rubidium thallium lead sulfide Rb3Tl3PbS8 (R-3m) | ML-r2SCAN meta-GGA | m_h 1.50 m0
Sr6N3I2Cl (P-3m1) | ML-r2SCAN meta-GGA | predicted band gap 2.29 eV
lithium zinc arsenide Li2Zn3As (P-3m1) | ML-GGA-PBEsol | room-temperature resistivity 24.8 μΩ cm
Al3Na5B2Te10 (I4/mcm), vacancy on the Al sublattice (V(Al)) | ML-DD-RSH-CAM (remark: further charges may be stable) | (0/1-) CTL above the VBM 0.84 eV
K2SiSe3 (C2/m) | ML-r2SCAN+rVV10, without spin-orbit coupling, averaged at 300 K, over all directions | avg. m_h* 1.85 m0
silicon boron lanthanum calcium oxide glass (Si0.43B0.35La0.11Ca0.11O1.66) | ML-r2SCAN+rVV10 (remark: a learned potential made the glass) | Young's modulus E 57 GPa
CdK6As2Se (R-3m) | ML-HSE06 hybrid DFT | predicted band gap 1.44 eV
Sr2ZnB2O6(1 0 0) surface (Aea2) | ML-r2SCAN meta-GGA | IP 5.39 eV